Estimated by a model fitted to DFT

According to estimated r2SCAN+rVV10, the cubic TmAu(110)/orthorhombic WP$_{2}$(010) interface has an ideal work of separation (W$_{sep}$) of 2.5 J m-2.

According to estimated r2SCAN+rVV10, the cubic CoSi$_{2}$(111)/cubic CoSi(111) interface has an ideal work of separation (W$_{sep}$) of 4.7 J m-2.

According to estimated r2SCAN+rVV10, the cubic SnTe(111)/cubic BP(110) interface has an ideal work of separation (W$_{sep}$) of 0.9 J m-2.

At the estimated r2SCAN+rVV10 level, the tetragonal Zr$_{5}$Te$_{4}$(100)/cubic BaF$_{2}$(110) interface (remark: this method failed a lab check: work of separation) shows an ideal work of separation (W$_{sep}$) of 0.5 J m-2.

At the estimated r2SCAN+rVV10 level, the hexagonal AuSn(10-10)/grossite CaAl$_{4}$O$_{7}$(100) interface (remark: this method failed a lab check: work of separation) shows an ideal work of separation (W$_{sep}$) of 0.7 J m-2.

According to estimated r2SCAN+rVV10, the orthorhombic Rh$_{2}$O$_{3}$(001)/cubic BeSe(110) interface has an ideal work of separation (W$_{sep}$) of 1.7 J m-2.

According to estimated r2SCAN+rVV10, P63mc ZnO(11-20) on P63/mmc WSe2(0001) has an ideal work of separation (W$_{sep}$) of 0.4 J m-2.

According to estimated r2SCAN+rVV10, the hexagonal ZrB$_{2}$(0001)/cubic GaN(111)A interface (remark: this method failed a lab check: work of separation) has an ideal work of separation (W$_{sep}$) of 5.4 J m-2.